Predictions of a model fitted to DFT for real and hypothetical materials (not calculations).

crystal  symmetry  theory  remark  top zone-centre optical mode [cm-1]
SrV13O18  P1  ML-HSE  without LO-TO splitting  672
Na2HfBr6  R-3  ML-r2SCAN+rVV10  without LO-TO splitting  226
CuTa3O8  Pmma  ML-r2SCANh  without LO-TO splitting  928
YNiIrGe2  I-4m2  ML-r²SCAN  without LO-TO splitting  276
Cs10NaScPdI12  P-3m1  ML-r2SCAN+rVV10  without LO-TO splitting  184
BaCaTi2Se2O10  C2/c  ML-r2SCAN+D4  without LO-TO splitting  877
BaSrCuMoO6  P2_1  ML-r²SCAN  without LO-TO splitting  821
MgZnO2  P4/m  ML-HSE  without LO-TO splitting  643
Gd7ScV7O26  P3  ML-r2SCAN+U  without LO-TO splitting  785
Pr3Si2Se8Br  C2/c  ML-r²SCAN  without LO-TO splitting  464
AgAuCdSnTe4  I-4  ML-r2SCAN+rVV10  without LO-TO splitting  176
LiCoAs2O7  P1  ML-r2SCAN+U  without LO-TO splitting  931
Ba2SrS3  Immm  ML-r²SCAN  without LO-TO splitting  218
Rb2VAg3HgTe6  Ibam  ML-r2SCAN+rVV10  without LO-TO splitting  258
PdOsO3  C2/m  ML-r²SCAN  without LO-TO splitting  751
Dion–Jacobson CsBiNb2O7  -  ML-r²SCAN  without LO-TO splitting  925
C15H13N3OS2  R3  ML-r2SCAN+rVV10  without LO-TO splitting  3207
CuSi2BP4  I-42m  ML-HSE06+D3  without LO-TO splitting  666
MgCdMo2F12  Cmm2  ML-r2SCAN+U  without LO-TO splitting  681
sodium antimonate  Pnna  ML-HSE  without LO-TO splitting  819
C8H13NO5S  I-4m2  ML-r²SCAN  without LO-TO splitting  3342
Y3AuZn8  R3m  ML-r²SCAN  without LO-TO splitting  220
SrLaGaTiO6  P2_1/m  ML-PBE0  without LO-TO splitting  793
Li3SmBi2  P-3m1  ML-r²SCAN  without LO-TO splitting  356
IrTaO4  Cmmm  ML-r²SCAN  without LO-TO splitting  823
Bi2CoO3(SO4)  Pbcm  ML-r2SCAN+U+rVV10  without LO-TO splitting  1134
Ra2Cu2SeSF2  P4/nmm  ML-r²SCAN  without LO-TO splitting  296
Ba6Hf5TiTe18  Ibam  ML-r²SCAN  without LO-TO splitting  222
Si2Ge4As9  Cm  ML-r2SCAN+rVV10  without LO-TO splitting  433
TlGa3As4  I-42m  ML-r²SCAN  without LO-TO splitting  250
Pt7Sn  Fm-3m  ML-r²SCAN  without LO-TO splitting  199
Na2Li14Zr3O14  Immm  ML-r²SCAN  without LO-TO splitting  750